# Predictions of a model fitted to DFT for known or invented materials (not simulated directly)

We ran ML-r²SCAN on K2Ba6Cr2Ru2O17 (P63/mmc) and found that its Poisson's ratio ν is 0.293.

When RhNiMgSn intermetallic (I-4m2) is calculated with ML-r²SCAN, the Poisson's ratio ν is 0.336.